Y2BeO4 (space group Pnma) by ML-DFT-r2SCAN → CBM effective mass 0.6 mₑ
monoclinic TaAgRb2S4 (space group Cm) by ML-DFT-r2SCAN → CBM effective mass 2.2 mₑ
monoclinic WFeTl2O6 (space group P21/c) by ML-r2SCAN+U → CBM effective mass 1.0 mₑ
tetragonal TiY2NaO5Cl (space group P4/nmm) by ML-DFT-r2SCAN → CBM effective mass 1.6 mₑ
monoclinic ScLaK2Se4 (space group P2/m) by ML-r2SCAN+rVV10 → CBM effective mass 0.8 mₑ
tetragonal SnRb2IBr5 (space group I4mm) by ML-r2SCAN+rVV10 → CBM effective mass 0.3 mₑ
monoclinic EuN2H6Cl2 (space group C2/m) by ML-r2SCAN+rVV10 → CBM effective mass 0.4 mₑ
hexagonal AlSr3K3P4 (space group P63mc) by ML-r2SCAN+rVV10 → CBM effective mass 0.4 mₑ